Rough figures, taken from calculations and perturbed at random

approximate HSE06 run on rutile germanium(IV) oxide, vacant Ge site paired with As on the Ge site (remark: As_Ge–v_Ge can rearrange into a lower defect) finished: (2-/3-) triple acceptor level above the valence band = 1.64 eV